Estimates from a network trained on simulations for possibly hypothetical materials (not calculations).

Calculations on a HoHg(110)/Cr3Si(110) stack, lattice match 3 with ML-r²SCAN+rVV10 yield a contact potential across the interface of -0.45 eV.